Values estimated by a neural network for known or invented materials (not first-principles results)

ML-DFT (r2SCAN) run on Sr2PdIn3 [Cm], (30-1) surface finished: workfunction = 3.24 eV
ML-r2SCAN and PBEsol run on Bi4GeS7 [C2/m] finished: static k value = 143
ML-r2SCAN+rVV10 run on tetragonal ThCl4(001)/orthorhombic Cu2SnTe3(010) interface (remark: this method failed a lab check) finished: work of interfacial separation = 0.23 J/m2
ML-DFT (r2SCAN) run on Ru4Ni3B2 [P4/mmm] finished: compression modulus = 277 GPa
ML-r2SCAN+rVV10 run on amorphous In2O3-Ga2O3-SnO2 (molar ratio 72.4:18.1:9.5) (remark: a learned potential made the glass) finished: volumetric mass density = 6.62 g/cm^3
ML-DFT (r2SCAN) run on Ra3Y4O9 [R32], (0001) surface plane, from the bulk band edges finished: VBM depth below vacuum = 2.12 eV
ML-hybrid DFT (HSE06) run on ScAs2 [P2_1/c], molybdenum dopant on an arsenic site (remark: further charges may be stable) finished: acceptor ionization energy (1-/0) = 0.27 eV
ML-DFT (r2SCAN) run on stack with a mixed oxide of calcium (50%) and thulium (50%) between amorphous SiO2 and amorphous HfO2 (remark: a learned potential made the glass; this method failed a lab check; the HfO2 is largely crystalline) finished: ΔVT = -0.597 V
ML-DFT (r2SCAN) run on V2Pt3Se8 [Pbam] (remark: without LO-TO splitting) finished: highest phonon wavenumber at q = 0 (without LO–TO splitting) = 305 cm-1
ML-DFT (r2SCAN) run on CdAs4O7 [Cmcm] (remark: without LO-TO splitting) finished: highest phonon wavenumber at q = 0 (without LO–TO splitting) = 851 cm-1
ML-DFT (r2SCAN) run on MoSn3 [I4/mmm] finished: average linear thermal expansivity at room temperature = 11.4 10⁻⁶/K
ML-hybrid DFT (HSE06) run on GeCuCa2TeSe2 [R3m] finished: formation enthalpy = -1.23 eV/atom
ML-DD-r2SCANH with spin-orbit coupling run on NaLaSeS [R3m] finished: predicted band gap = 3.54 eV
an ML model of the study of a defect (r2SCAN+rVV10, against HSE06's band edges) run on LiNbS2 [P6_3/mmc], hydrogen interstitial (remark: further charges may be stable) finished: energy of formation of the defect with the Fermi energy at the gap centre, in the growth limit that favours it = 1.76 eV
ML-r2SCAN+rVV10 run on K2MgNb2O7 [P1], temperature: 300 finished: isotope-pure κph at room temperature, averaged over directions (BTE, r2SCAN) = 2.91 W m-1 K-1
ML-r2SCAN+U run on CeGd5Po4O17 [C2/c] finished: average electron effective mass = 1.78 m0